amorphous P0.6Si0.4O2.3 in contact with Si | ML-r2SCAN with hybrid band edges (remark: a learned potential made the glass; this method failed a lab check) | CBO (P0.6Si0.4O2.3 relative to Si): 3.61 eV
amorphous TiO2 in contact with 1L MoSe2 | ML-r2SCAN with hybrid band edges (remark: a learned potential made the glass; this method failed a lab check) | CBO (TiO2 relative to MoSe2): -0.04 eV
amorphous GaLuO3 in contact with 1L MoS2 | ML-r2SCAN with hybrid band edges (remark: a learned potential made the glass; this method failed a lab check) | CBO (GaLuO3 relative to MoS2): 1.88 eV
amorphous Ta0.8Ca0.2O2.2 on 4H-SiC | ML-r2SCAN with hybrid band edges (remark: a learned potential made the glass; this method failed a lab check) | CBO (Ta0.8Ca0.2O2.2 relative to 4H-SiC): 0.34 eV